These calculated values have been blurred a little, so none is exact

approximate HSE06 gives a complex of an extra, interstitial carbon atom and a fluorine interstitial in 4H-SiC in P63mc a transition level above valence band (-2/-3) of 2.83 eV.
approximate HSE06 gives a lutetium atom occupying a hafnium site paired with interstitial lithium in monoclinic HfO2 an energy gain upon Lu_Hf(-1) + Li_i(+1) → Lu_Hf–Li_i(0) of 0.51 eV.